Estimates, from a fitted model

# ML-estimated fundamental band gap [eV]; ML-estimated melting temperature [kelvins]
Cu3TeMgO7 2.1 1500
Cd3Cs2S4 3.2 1300
La3.96Ce0.04Se3O4 1.8 1800
EuAl1.5Ga0.5Se4 2.5 1400
CsNd9(Zn2Te9)2 1.1 1400
Bi2Se2.97S0.03 0.35 970
Cd0.54Hg0.46Te 0.43 1100
Cs3NaMnBr6 4.6 790
Y5BrO7 5.6 2500
BaSrSiS4 (P21/m) 4.1 1600
Ta2Cu3O8 2.5 1700
Sr2Ga5HO10 4.5 1600
Ni0.8Zn0.2C12I2N4 2.7 840
Cu1.7Al0.9S1.3 (I-42d, No. 122) 2.2 1300
Rb9Sb13S24 2.0 790
LiGe1.2C0.8N3 4.5 1100